Neural-network predictions for possibly hypothetical materials:

an Au(110) contact to monolayer HfS2 was studied in ML-r2SCAN+rVV10 with HSE06 band edges (remark: this method failed a lab check), where its n-SBH equals 0.29 eV. Pna21 CdP2(100) on P42/mnm Bi2MgO6(110) was studied in ML-r2SCAN+rVV10 with HSE06 band edges, where its VBM of the film relative to the substrate equals 1.20 eV.